Estimated by a model fitted to DFT

cubic KH(100) covered by tetragonal Y2BiO2(001)
functional: ML-estimated r2SCAN+rVV10
remark: this method failed a lab check: work of separation
work per unit area to separate the interface into two free surfaces: 0.8 J m⁻²

R-3m RbErS2(10-14) on Fm-3m NaBr(110)
functional: ML-estimated r2SCAN+rVV10
work per unit area to separate the interface into two free surfaces: 0.45 J m⁻²

Pm-3m RuAl(100) on I4/mcm TiSb2(110)
functional: ML-estimated r2SCAN+rVV10
work per unit area to separate the interface into two free surfaces: 4.12 J m⁻²

Pnma YCuS2(001) on C2/c ZrMo2O8(20-1)
functional: ML-estimated r2SCAN+rVV10
work per unit area to separate the interface into two free surfaces: 0.39 J m⁻²

orthorhombic CaPtO3(110) covered by orthorhombic SrZrO3(001)
functional: ML-estimated r2SCAN+rVV10
work per unit area to separate the interface into two free surfaces: 2.15 J m⁻²

hexagonal CrSb(10-10) covered by tetragonal Zr3Te(110)
functional: ML-estimated r2SCAN+rVV10
work per unit area to separate the interface into two free surfaces: 3.1 J m⁻²

rhombohedral KSmS2(0001) covered by cubic CuBr(111)A
functional: ML-estimated r2SCAN+rVV10
work per unit area to separate the interface into two free surfaces: 0.38 J m⁻²

cubic AuZn(111) covered by hexagonal Cd(0001)
functional: ML-estimated r2SCAN+rVV10
work per unit area to separate the interface into two free surfaces: 1.59 J m⁻²

tetragonal V3B2(201) covered by hexagonal NbSi2(10-10)
functional: ML-estimated r2SCAN+rVV10
work per unit area to separate the interface into two free surfaces: 4.15 J m⁻²

R-3m Ti5Al2C3(0001) on P-3m1 Ta2C(10-10)
functional: ML-estimated r2SCAN+rVV10
work per unit area to separate the interface into two free surfaces: 5.84 J m⁻²

Pnma ZrGe(110) on Cmce BaSiN2(010)
functional: ML-estimated r2SCAN+rVV10
remark: this method failed a lab check: work of separation
work per unit area to separate the interface into two free surfaces: 0.77 J m⁻²

cubic LaRh2(111) covered by hexagonal Lu(0001)
functional: ML-estimated r2SCAN+rVV10
work per unit area to separate the interface into two free surfaces: 2.97 J m⁻²

rhombohedral TlSbTe2(11-20) covered by trigonal TiSe2(0001)
functional: ML-estimated r2SCAN+rVV10
remark: this method failed a lab check: work of separation
work per unit area to separate the interface into two free surfaces: 0.35 J m⁻²

cubic YNiBi(110) covered by rhombohedral CaSnO3(10-14)
functional: ML-estimated r2SCAN+rVV10
work per unit area to separate the interface into two free surfaces: 1.38 J m⁻²

cubic MgAu(110) covered by cubic LuRh2(110)
functional: ML-estimated r2SCAN+rVV10
work per unit area to separate the interface into two free surfaces: 2.78 J m⁻²

Ba(110) on ZrO2(101) (tetragonal zirconia structure)
functional: ML-estimated r2SCAN+rVV10
remark: this method failed a lab check: a work of adhesion's change between two substrates
reversible work per unit area to separate the interface into two free surfaces: 0.96 J m⁻²

Pm-3m VIr3(110) on P-421c Pd4S(110)
functional: ML-estimated r2SCAN+rVV10
work per unit area to separate the interface into two free surfaces: 5.16 J m⁻²

orthorhombic CuSbS2(001) covered by orthorhombic TaIrTe4(001)
functional: ML-estimated r2SCAN+rVV10
remark: this method failed a lab check: work of separation
work per unit area to separate the interface into two free surfaces: 0.43 J m⁻²

trigonal Ag2F(10-10) covered by cubic Ag(111)
functional: ML-estimated r2SCAN+rVV10
work per unit area to separate the interface into two free surfaces: 1.45 J m⁻²

tetragonal Na2HgO2(001) covered by orthorhombic NiGe(001)
functional: ML-estimated r2SCAN+rVV10
remark: this method failed a lab check: work of separation
work per unit area to separate the interface into two free surfaces: 0.62 J m⁻²

cubic NaBr(100) covered by cubic VN(100)
functional: ML-estimated r2SCAN+rVV10
remark: this method failed a lab check: work of separation
work per unit area to separate the interface into two free surfaces: 0.4 J m⁻²

hexagonal Os(0001) covered by cubic Y2C3(110)
functional: ML-estimated r2SCAN+rVV10
work per unit area to separate the interface into two free surfaces: 2.88 J m⁻²

cubic ZnSe(110) covered by cubic CuAu3(110)
functional: ML-estimated r2SCAN+rVV10
remark: this method failed a lab check: work of separation
work per unit area to separate the interface into two free surfaces: 1.14 J m⁻²

Ti-ended PbTiO3(100) covered by Be(0001)
functional: ML-estimated r2SCAN+rVV10
remark: this method failed a lab check: a work of adhesion's change between two substrates
reversible work per unit area to separate the interface into two free surfaces: 1.18 J m⁻²